Bi1 Hf1 S3 [#12] by ML-HSE06 → estimated band gap 0.0 eV
CaTiO3 [Pm-3m] by ML-HSE06 → estimated band gap 3.5 eV
Ag1 F6 Se1 [#149] by ML-HSE06 → estimated band gap 0.0 eV
TlCa2VRe2O12 [C2/c] by ML-HSE06 → estimated band gap 3.7 eV
Ba2BeNbO6 [Fm-3m] by ML-HSE06 → estimated band gap 0.0 eV
Ba1 Ce1 F8 K2 [#119] by ML-HSE06 → estimated band gap 4.8 eV
TlEr2Cu3O5 [Cmcm] by ML-HSE06 (remark: 4f levels left out) → estimated band gap 2.7 eV
K1 Sb1 Te2 [#227] by ML-GW (G₀W₀@r²SCAN) → estimated band gap 1.5 eV
Ba8 Mn1 O24 Zr7 [#221] by ML-HSE06 → estimated band gap 3.5 eV
Sr2 Te3 Zn1 [#62] by ML-G0W0 with spin-orbit coupling → estimated band gap 2.5 eV
Np1 O6 Pa1 Tl2 [#139] by ML-HSE06 → estimated band gap 2.7 eV
C4Cl12Br4PtS2 [P21/c] by ML-HSE06 → estimated band gap 2.7 eV
As8 K4 Mn1 Te9 [#155] by ML-HSE06 → estimated band gap 1.4 eV
Ca6SiNi8Ru3O26 [P1] by ML-HSE06 → estimated band gap 1.1 eV
Se4 Te1 Zn5 [#1] by ML-HSE06+D3 → estimated band gap 2.2 eV
Ac2 Al1 Li1 Se5 [#140] by ML-HSE06 → estimated band gap 2.1 eV
In2 Mg1 Rb4 S8 Ti1 [#12] by ML-GW (G₀W₀@r²SCAN) → estimated band gap 2.8 eV
Zn3CoSe2S2 [P-1] by ML-HSE06 → estimated band gap 2.8 eV
TiFe2PoAs4O16 [P1] by ML-HSE06 → estimated band gap 2.0 eV
Ba3 Ca1 F2 Sb2 [#2] by ML-HSE06+D3 → estimated band gap 1.6 eV
Ca1 O6 Pt1 Se1 [#149] by ML-HSE06 → estimated band gap 4.0 eV
Ca1 Ga1 Rh2 Y1 [#44] by ML-HSE06 → estimated band gap 0.0 eV
Fe3 Te8 Y3 Zr1 [#166] by ML-HSE06 → estimated band gap 0.0 eV
Ag14 Bi3 Se18 Sn2 Tb3 [#1] by ML-HSE06 (remark: 4f levels left out) → estimated band gap 0.9 eV